# Approximate values from a learned model for known or invented materials

Nb4VAg4P7O32 (P-1) was studied in ML-DFT (r2SCAN), where its E_f equals -2.29 eV/atom.